Surrogate-model predictions

[ML-predicted HSE06] θ-Al2O3, Ge on the Al sublattice and one Cl atom in an interstitial position on neighbouring sites: equilibrium binding energy at the valence band's top = -0.82 eV
[ML-estimated HSE06] diamond, N_C-O_i pair: fixed-charge binding energy (q = -1) = 4.77 eV
[estimated HSE06] monoclinic ZrO2, Na at an interstitial site and a single H interstitial on neighbouring sites: charge-neutral pair binding energy = 2.62 eV
[ML-predicted HSE06] BN (F-43m), Se_N-Sn_B pair: binding energy for E_F pinned at the conduction band's bottom = 1.51 eV
[surrogate HSE06] monoclinic HfO2, Si on O's site next to Y on Hf's site: pair binding energy for a Fermi level at the host's own trapped hole's level = 1.17 eV
[ML-estimated HSE06] zinc-blende GaAs, Nb substituting for Ga next to a vacancy on the As site: binding energy evaluated at the valence band's top = -0.1 eV
[surrogate HSE06] bulk 2H-MoS2, interstitial Fe with one Nb atom in place of a host Mo atom as its nearest neighbour: binding energy (positive if they attract) (Nb_Mo(-1) + Fe_i(+1) → Nb_Mo–Fe_i(0)) = 0.53 eV
[ML-HSE06] wurtzite GaN, Zn_Ga-O_i complex: charge-conserving binding energy for Zn_Ga(-1) + O_i(+1) → Zn_Ga–O_i(0) = 1.03 eV